# Neural-network predictions for possibly hypothetical materials (not calculations)

At the ML-r²SCAN+rVV10 level, melt-quenched amorphous (Ti$_{0.55}$Hf$_{0.41}$Si$_{0.04}$)O$_{2}$ (remark: a learned potential made the glass) shows a formation energy of -3.5 eV/atom.